Properties predicted by machine learning (not first-principles results).

Task: estimate the ML-r2SCAN+rVV10 result for Se₂H₈Br₃NaNO in P2₁/c.
Answer: effective mass of electrons 1.78 m0

Task: estimate the ML-r2SCAN+U result for NiZr₄(PO₄)₆ in Pc.
Answer: effective mass of electrons 30 m0

Task: estimate the ML-r²SCAN result for K₂Bi₂Al₂O₇ (potassium bismuth aluminum oxide) in P-3m1.
Answer: effective mass of electrons 0.72 m0

Task: estimate the ML-r2SCAN+U result for Ba₂MgTi₄Mn₃O₁₄ in I-4.
Answer: effective mass of electrons 5.3 m0

Task: estimate the ML-r²SCAN result for Sr₈Nb₃OsS₁₈O₆ in Fm-3m.
Answer: effective mass of electrons 9.2 m0

Task: estimate the ML-r²SCAN result for monoclinic double perovskite strontium yttrium niobate.
Answer: effective mass of electrons 0.90 m0

Task: estimate the ML-r²SCAN result for Tm2O2S in P-3m1.
Answer: effective mass of electrons 0.65 m0

Task: estimate the ML-r²SCAN result for BaBS3 in P1.
Answer: effective mass of electrons 1.38 m0

Task: estimate the ML-r2SCAN+rVV10 result for Cs2Ce2PaS6 in C2/m.
Answer: effective mass of electrons 5.9 m0

Task: estimate the ML-r²SCAN result for MgScInS₄ (magnesium scandium indium sulfide) in Imma.
Answer: effective mass of electrons 0.32 m0

Task: estimate the ML-r²SCAN result for Tl5PaS5 in C2/m.
Answer: effective mass of electrons 1.90 m0

Q: What does ML-r2SCAN+U+rVV10 give for ZnAu₂F₈ (zinc gold fluoride) in C2?
A: The effective mass of electrons is 2.38 m0.